an ML model of a dielectric-dependent hybrid + SOC gives the interface of AgNbO$_3$ with YInO$_3$, (001) orientation, at the in-plane lattice constant of GdScO$_3$ (remark: this method failed a lab check) an electron barrier from AgNbO$_3$ into YInO$_3$ of 1.98 eV. an ML model of a dielectric-dependent hybrid + SOC gives Ca0.5Pb0.5Zr0.25Ti0.75O3/La0.5Y0.5ScO3 on LaScO3(001) (remark: this method failed a lab check) an electron barrier from Ca$_{0.5}$Pb$_{0.5}$Zr$_{0.25}$Ti$_{0.75}$O$_3$ into La$_{0.5}$Y$_{0.5}$ScO$_3$ of 2.60 eV. an ML model of a dielectric-dependent hybrid + SOC gives AgNbO3/LaGaO3 on SrZr0.5Sn0.5O3(001) (remark: this method failed a lab check) an electron barrier from AgNbO$_3$ into LaGaO$_3$ of 2.32 eV. an ML model of a dielectric-dependent hybrid + SOC predicts that the interface of Ba$_{0.5}$Ca$_{0.5}$Zr$_{0.5}$Hf$_{0.5}$O$_3$ with SrSn$_{0.75}$Zr$_{0.25}$O$_3$, (001) orientation, at the in-plane lattice constant of SrTiO$_3$ (remark: this method failed a lab check) has an electron barrier from Ba$_{0.5}$Ca$_{0.5}$Zr$_{0.5}$Hf$_{0.5}$O$_3$ into SrZr$_{0.25}$Sn$_{0.75}$O$_3$ of -0.27 eV. an ML model of a dielectric-dependent hybrid + SOC gives the interface of NaSb$_{0.75}$Ta$_{0.25}$O$_3$ with AgNbO$_3$, (001) orientation, at the in-plane lattice constant of NaTa$_{0.5}$Sb$_{0.5}$O$_3$ (remark: this method failed a lab check) an electron barrier from NaTa$_{0.25}$Sb$_{0.75}$O$_3$ into AgNbO$_3$ of -0.83 eV. an ML model of a dielectric-dependent hybrid + SOC gives the interface of CaSnO$_3$ with NaSbO$_3$, (001) orientation, at the in-plane lattice constant of SrTiO$_3$ (remark: this method failed a lab check) an electron barrier from CaSnO$_3$ into NaSbO$_3$ of -1.99 eV. an ML model of a dielectric-dependent hybrid + SOC predicts that the interface of β-Al$_{0.25}$In$_{0.25}$Ga$_{1.5}$O$_3$ with β-AlGa$_{0.75}$In$_{0.25}$O$_3$, ($\bar{2}$01) orientation, at the in-plane lattice constant of β-Ga$_2$O$_3$ (remark: this method failed a lab check) has an electron barrier from β-Al$_{0.25}$In$_{0.25}$Ga$_{1.5}$O$_3$ into β-AlIn$_{0.25}$Ga$_{0.75}$O$_3$ of 0.52 eV. an ML model of a dielectric-dependent hybrid + SOC predicts that the interface of β-Ga$_{1.25}$Al$_{0.75}$O$_3$ with β-Ga$_{0.5}$Al$_{1.5}$O$_3$, (001) orientation, at the in-plane lattice constant of β-Al$_{0.25}$Ga$_{1.75}$O$_3$ (remark: this method failed a lab check) has an electron barrier from β-Al$_{0.75}$Ga$_{1.25}$O$_3$ into β-Al$_{1.5}$Ga$_{0.5}$O$_3$ of 0.65 eV.